| crystal | space group | functional | resistivity ρ at 300 K [μΩ cm] |
|---|---|---|---|
| Ti2NbZn | P4/mmm | ML-PBEsol + spin-orbit coupling | 45.4 |
| La$_{3}$Zr$_{2}$N$_{4}$ | C2/m | ML-r2SCAN | 70 |
| CoBSi$_{4}$ | P4/mmm | ML-r2SCAN | 15.0 |
| CuRbTaWO$_{6}$ | P4bm | ML-r2SCAN | 32.1 |
| Ti2InC | P63/mmc | ML-PBEsol | 10.9 |
| Rh$_{3}$Si$_{4}$ | Pnma | ML-PBEsol | 38.7 |
| Nb$_{3}$Si | P4$_{2}$/n | ML-PBEsol | 146 |
| Ba3HoFe3B20 | P-1 | ML-r2SCAN | 75 |
| Ti6In2O | C2/c | ML-r2SCAN | 146 |
| YTi$_{3}$N$_{4}$ | Cmmm | ML-PBEsol | 24.1 |
| Ta$_{3}$Sn$_{4}$GeP$_{5}$ | Pmn2$_{1}$ | ML-r2SCAN | 39.8 |
| Th$_{2}$Sc$_{16}$CrNO$_{12}$ | Cmm2 | ML-r2SCAN | 93 |
| ScBeV16Cu4Mo6 | P-6m2 | ML-r2SCAN | 93 |
| Ti$_{3}$CrC$_{4}$ | P312 | ML-r2SCAN | 60 |
| Ti$_{3}$ZnAl$_{2}$ | P$\bar{3}$m1 | ML-r2SCAN | 37.5 |
| Sc3Mn21Ga2Ir7 | C2/m | ML-PBEsol | 177 |
| Mn2Nb8V3GeC2 | I-42m | ML-r2SCAN | 128 |
| ZrAg$_{2}$AsPdPt | Aea2 | ML-r2SCAN | 34.6 |
| CaCu5Ge | P4/mmm | ML-r2SCAN | 12.2 |
| Ti$_{11}$Ta$_{4}$ | P4$_{2}$/mnm | ML-PBEsol | 258 |
| Fe2Mn | P-43m | ML-PBEsol | 46 |
| YSb2 | Fdd2 | ML-PBEsol + spin-orbit coupling | 66 |
| SmCo2B2 | I4/mmm | ML-r2SCAN | 14.9 |
| Mg5Hg3 | P63/mcm | ML-r2SCAN | 13.7 |